Surrogate-model predictions

The Ni interstitial paired with Al-site Cu (Niᵢ–Cu_Al) in rhombohedral perovskite lanthanum aluminate was studied in ML-predicted hybrid DFT (HSE06) (remark: shallow levels aren't counted), where its E(-1/-2) - E_VBM equals 3.91 eV.
Within estimated DFT (r2SCAN), interstitial W diffusion in monoclinic alumina (C2/m, No. 12) (θ-phase, charge state +1) is found to have a migration barrier of 0.84 eV.
Within ML-hybrid DFT (HSE06), Zr-site In paired with Hf-site Ca (InZr–CaHf) in monoclinic ordered Hf₀.₅Zr₀.₅O₂ (Pc, No. 7) (an ordered alloy) (remark: shallow levels aren't counted) is found to have an E(+1/0) - E_VBM of 0.63 eV.
Within estimated hybrid DFT (HSE06), As on Si's site next to Re on Si's site in α-quartz SiO2 (P3221) (remark: shallow levels aren't counted) is found to have an E(-1/-2) - E_VBM of 7.08 eV.